| crystal | symmetry | functional | remark | result |
|---|---|---|---|---|
| BeGaBO4 | R3 | ML-r2SCAN+D4 | - | shear modulus 95 GPa |
| Si₁₁.₅Sn₈.₃Ga₇.₉In₈.₃O₆₄ glass | - | ML-r2SCAN | a learned potential made the glass | dielectric constant κ (static) 10 |